ML-r²SCAN gives Ga in Cu at 850 K a segregation free energy at grain boundaries (ΔF_seg) of -0.22 eV.
ML-r²SCAN predicts that Zr in the Ta matrix (T = 900 K) has a segregation free energy at grain boundaries (ΔF_seg) of -0.51 eV.
ML-r²SCAN predicts that B in the Pd matrix (T = 650 K) has a segregation free energy at grain boundaries (ΔF_seg) of -0.32 eV.
ML-r²SCAN predicts that I in the Ag matrix (T = 550 K) has a segregation free energy at grain boundaries (ΔF_seg) of -0.64 eV.